Values estimated by a neural network for real and hypothetical materials (not first-principles results).

Calculations on Sc₅Au₂P in P-4 with ML-r²SCAN+rVV10 yield a predicted band gap of 0.00 eV.
Calculations on Rh₃AgH₄ in Fm-3m with ML-r2SCAN meta-GGA yield a predicted band gap of 0.00 eV.
Calculations on Mg₂ZnTe₃ in Cmc2₁ with ML-r2SCAN meta-GGA yield a predicted band gap of 2.68 eV.
Calculations on Ta₂PtS₆ in P-3m1 with ML-r2SCAN meta-GGA yield a predicted band gap of 0.00 eV.
Calculations on Lu₂Al₃Ge₃N in P6₃/mmc with ML-r2SCAN meta-GGA yield a predicted band gap of 0.00 eV.
Calculations on Sr₄InGe in C2/c with ML-r2SCAN meta-GGA yield a predicted band gap of 0.00 eV.
Calculations on Zr₅Mn₅ZnIn₄Au in P6₃/mmc with ML-r²SCAN+rVV10 yield a predicted band gap of 0.00 eV.
Calculations on C12H22CdBr2N4S2 in P-1 with ML-r²SCAN+rVV10 yield a predicted band gap of 3.79 eV.
With ML-r²SCAN+rVV10, we obtain for Sb3OPo3 in P63/m a predicted band gap of 0.00 eV.
With ML-r²SCAN+U, we obtain for InO₂H in Cmcm a predicted band gap of 2.49 eV.
Calculations on K₂CaTa₂O₇ in I4/mmm with ML-r2SCAN meta-GGA yield a predicted band gap of 2.58 eV.
Calculations on CaTb₂S₄ in P6₃/mmc with ML-r²SCAN+rVV10 (remark: 4f levels left out) yield a predicted band gap of 1.77 eV.
With ML-r²SCAN+U, we obtain for MgMoO₃ in P-1 a predicted band gap of 1.32 eV.
Calculations on KNaTiBr6 in P21 with ML-r²SCAN+U+rVV10 yield a predicted band gap of 1.95 eV.
With ML-r2SCAN meta-GGA, we obtain for Ba₁₅PdSi₁₆ in Cmm2 a predicted band gap of 0.00 eV.
With ML-r2SCAN meta-GGA, we obtain for Ni₈CuZn₂Si₁₂P in F-43m a predicted band gap of 0.00 eV.